# Values estimated by a neural network

sodium triborate (NaB3O5) (space group C2/c) by ML-r2SCAN => hole mass 5 m_e
Ag4 Mn1 S7 Si2 (space group Cc) by ML-r2SCAN => hole mass 3.0 m_e
Au2 Ga3 Ni1 Se12 Sn1 Zn4 (space group P-1) by ML-r2SCAN+rVV10 => hole mass 1.6 m_e
Cs2 Te6 Y2 Zr1 (space group C2/m) by ML-r2SCAN+rVV10 => hole mass 0.4 m_e
Nb1 Ni1 O6 Rh1 (space group P42nm) by ML-r2SCAN+U => hole mass 4 m_e
AgCuSiSe3 (space group Cc) by ML-HSE06 + spin-orbit coupling => hole mass 0.8 m_e
KNiInCl6 (space group P312) by ML-r2SCAN+U+rVV10 => hole mass 8 m_e
B2 Cd1 O6 Ra1 Sr1 (space group Pm) by ML-r2SCAN => hole mass 2.4 m_e